{"compound": "NaTaO3/Ca0.5Pb0.5SnO3 on PbHfO3(001)", "method": "an ML model of a dielectric-dependent hybrid + SOC", "remark": "this method failed a lab check", "conduction band lineup (second layer measured from the first layer) [eV]": -0.1}
{"compound": "β-Al0.5In0.25Ga1.25O3/β-AlGaO3 on β-Al2O3(010)", "method": "an ML model of a dielectric-dependent hybrid + SOC", "remark": "this method failed a lab check", "conduction band lineup (second layer measured from the first layer) [eV]": 1.0}
{"compound": "PbSnO3–Pb0.5Ba0.5TiO3 heterointerface, pseudomorphic on PbSn0.5Ti0.5O3(001)", "method": "an ML model of a dielectric-dependent hybrid + SOC", "remark": "this method failed a lab check", "conduction band lineup (second layer measured from the first layer) [eV]": -0.3}
{"compound": "β-Al0.75In0.25GaO3/β-AlGaO3 on β-Al0.5Ga1.5O3(001)", "method": "an ML model of a dielectric-dependent hybrid + SOC", "remark": "this method failed a lab check", "conduction band lineup (second layer measured from the first layer) [eV]": 0.5}